Rough figures, taken from calculations and perturbed at random

Task: estimate the approximate DFT (r2SCAN) result for Pt(i) diffusion in zircon-type HfSiO4 [I41/amd] (q = +2).
Answer: ΔE_m ([0 0 1] direction) 1.04 eV

Task: estimate the approximate DFT (r2SCAN) result for Cu(i) diffusion in diamond-cubic C [Fd-3m] (q = 0, unpaired electrons: 1).
Answer: migration barrier for 3D diffusion 0.64 eV

Q: What does approximate hybrid DFT (HSE06) give for Co(i) diffusion in zinc-blende AlAs [F-43m] (q = +1, unpaired electrons: 2)?
A: The migration barrier for 3D diffusion is 0.54 eV.

Task: estimate the approximate hybrid DFT (HSE06) result for Ti(i) diffusion in monoclinic ZrO2 [P21/c] (q = +4).
Answer: ΔE_m ([1 0 1] direction) 2.25 eV

Task: estimate the approximate DFT (r2SCAN) result for platinum-vacancy-assisted migration of platinum-site manganese in fcc Pt [Fm-3m] (remark: In r2SCAN the guest polarises the host, so that the supercell has 16 Bohr magnetons at the lowest form, and 8 at the saddle).
Answer: migration barrier for 3D diffusion 1.13 eV

Q: What does approximate hybrid DFT (HSE06) give for hafnium-vacancy-assisted migration of hafnium-site scandium in monoclinic HfO2 [P21/c] (q = -5) (remark: The guest and the vacancy have formal charges of one sign, so they may repel, and be kept together only by the definition)?
A: The ΔE_m ([0 0 1] direction) is 2.73 eV.

Task: estimate the approximate DFT (r2SCAN) result for Si migration by the interstitial mechanism in Al2O3 [R-3c] (corundum, charge +4) (remark: r2SCAN's barrier changed by +0.51 eV from the smaller supercell to the larger, so it may not be converged in the cell's size).
Answer: migration barrier for 3D diffusion 3.08 eV

Q: What does approximate DFT (r2SCAN) give for tantalum-vacancy-assisted migration of tantalum-site tungsten in bcc Ta [Im-3m]?
A: The migration barrier for 3D diffusion is 1.43 eV.

Task: estimate the approximate DFT (r2SCAN) result for B(i) diffusion in zinc-blende GaAs [F-43m] (q = +1).
Answer: migration barrier for 3D diffusion 0.49 eV

Q: What does approximate DFT (r2SCAN) give for oxygen-vacancy-assisted migration of oxygen-site nitrogen in bixbyite Y2O3 [Ia-3] (q = -1) (remark: At the highest saddle the closed shell isn't the lowest electronic state)?
A: The migration barrier for 3D diffusion is 2.59 eV.

Task: estimate the approximate DFT (r2SCAN) result for He(i) diffusion in orthorhombic Si2N2O [Cmc21] (q = 0).
Answer: ΔE_m ([0 0 1] direction) 0.25 eV

Task: estimate the approximate DFT (r2SCAN) result for Ag(i) diffusion in zinc-blende BN [F-43m] (q = 0, unpaired electrons: 1).
Answer: migration barrier for 3D diffusion 3.3 eV